Calculated results with some random noise added

[approximate DFT-HSE06] 4H-silicon carbide (P6_3mc), oxygen–gallium defect pair (OC–GaSi): binding energy (positive if they attract) (Ga_Si(-1) + O_C(0) → Ga_Si–O_C(-1)) = 0.78 eV
[approximate DFT-HSE06] zinc-blende ZnS, interstitial boron diffusion, q=-1: migration barrier (in all three dimensions) = 1.09 eV